Machine-learning estimates, not calculations

| Crystal | Theory | Remark | Ideal work of separation (W_sep) [J/m²] |
|---|---|---|---|
| Ni3Se2(01-12)/NiAl(110) interface | ML-estimated r2SCAN+rVV10 | - | 1.6 |
| hexagonal C(0001)/TiGe2(001) interface | ML-estimated r2SCAN+rVV10 | - | 0.5 |
| NbRu(111)/BaAgP(0001) interface | ML-estimated r2SCAN+rVV10 | this method failed a lab check: work of separation | 2 |
| Sr2Nb5O9(001)/NbAs(103) interface | ML-estimated r2SCAN+rVV10 | - | 1.4 |
| SmRh(110)/Re(10-11) interface | ML-estimated r2SCAN+rVV10 | - | 3.9 |
| Pm-3m ScPt3(100) on I4/mcm CsN3(100) | ML-estimated r2SCAN+rVV10 | this method failed a lab check: work of separation | 0.9 |
| Ima2 Ba2In2O5(100) on P-43m Cu3TaTe4(100) | ML-estimated r2SCAN+rVV10 | - | 1.1 |
| LiNbO2(0001)/CaTe(100) interface | ML-estimated r2SCAN+rVV10 | - | 0.5 |